Machine-learning estimates for materials that may not exist (not calculations)

Calculations on amorphous Fe55Co36B9 with ML-DFT-r2SCAN (remark: a learned potential made the glass) yield a formation energy of 0.1 eV/atom. With ML-r²SCAN+rVV10, we obtain for a-Al0.71Ba0.29O1.02N0.22 (remark: a learned potential made the glass) a formation energy of -2.9 eV/atom. With ML-r²SCAN+rVV10, we obtain for a-Al2O3-B2O3 (27 mol% B2O3, balance Al2O3) (remark: a learned potential made the glass) a formation energy of -3.0 eV/atom. Calculations on amorphous Zn72Ga19Si9 oxide with ML-r²SCAN+rVV10 (remark: a learned potential made the glass) yield a formation energy of -1.8 eV/atom. Calculations on a-Si0.69N0.31 (ρ = 2.442 g/cm³) with ML-r²SCAN+rVV10 (remark: a learned potential made the glass) yield a formation energy of -0.4 eV/atom. With ML-DFT-r2SCAN, we obtain for a-Ta85N15 (remark: a learned potential made the glass) a formation energy of -0.2 eV/atom. Calculations on a-Fe56B22Si22 with ML-DFT-r2SCAN (remark: a learned potential made the glass) yield a formation energy of -0.1 eV/atom. With ML-r²SCAN+rVV10, we obtain for a-Se58Sb25S17 (remark: a learned potential made the glass) a formation energy of -0.1 eV/atom. Calculations on amorphous B43N23H34 at 1.967 g/cm³ with ML-r²SCAN+rVV10 (remark: a learned potential made the glass) yield a formation energy of -0.4 eV/atom. With ML-DFT-r2SCAN, we obtain for amorphous Mg52Si48 (remark: a learned potential made the glass) a formation energy of 0.0 eV/atom. Calculations on a-Te49Si35S16 with ML-r²SCAN+rVV10 (remark: a learned potential made the glass) yield a formation energy of -0.1 eV/atom. With ML-r²SCAN+rVV10, we obtain for a-ZrO2-Nb2O5-La2O3 (30.2 mol% Nb2O5 and 4 mol% La2O3, balance ZrO2) (remark: a learned potential made the glass) a formation energy of -3.3 eV/atom. With ML-r²SCAN+rVV10, we obtain for amorphous Sn65Ta16Ga11Y8 oxide (remark: a learned potential made the glass) a formation energy of -2.1 eV/atom. Calculations on a-B0.92Sc0.08O1.5 with ML-r²SCAN+rVV10 (remark: a learned potential made the glass) yield a formation energy of -2.7 eV/atom. With ML-r²SCAN+rVV10, we obtain for amorphous Ge52Co48 oxide (remark: a learned potential made the glass) a formation energy of -1.8 eV/atom. With ML-r²SCAN+rVV10, we obtain for a-Al0.6Si0.4O1.28N0.28 (remark: a learned potential made the glass) a formation energy of -2.7 eV/atom. With ML-r²SCAN+rVV10, we obtain for a-Nb2O5-TiO2 (41.3 mol% TiO2, balance Nb2O5) (remark: a learned potential made the glass) a formation energy of -2.9 eV/atom. With ML-r²SCAN+rVV10, we obtain for a-TiO2-Nb2O5-Al2O3-Ta2O5 (18.7 mol% Nb2O5, 15.7 mol% Al2O3 and 14.9 mol% Ta2O5, balance TiO2) (remark: a learned potential made the glass) a formation energy of -3.1 eV/atom. With ML-r²SCAN+rVV10, we obtain for a-Si0.2C0.63N0.17 (ρ = 2.348 g/cm³) (remark: a learned potential made the glass) a formation energy of 0.2 eV/atom. With ML-r²SCAN+rVV10, we obtain for a-B2O3-MgO-ZrO2 (30 mol% ZrO2 and 25 mol% B2O3, balance MgO) (remark: a learned potential made the glass) a formation energy of -3.0 eV/atom. With ML-r²SCAN+rVV10, we obtain for amorphous W58Zr42 oxynitride with 7% N (remark: a learned potential made the glass) a formation energy of -2.6 eV/atom. Calculations on amorphous Zn70Sn23Al7 oxide with ML-r²SCAN+rVV10 (remark: a learned potential made the glass) yield a formation energy of -1.7 eV/atom. Calculations on a-Si0.98Mg0.02O0.07N1.28 with ML-r²SCAN+rVV10 (remark: a learned potential made the glass) yield a formation energy of -1.2 eV/atom. With ML-r²SCAN+rVV10, we obtain for a-Al60H17N14Ga9 (ρ = 2.416 g/cm³) (remark: a learned potential made the glass) a formation energy of -0.2 eV/atom.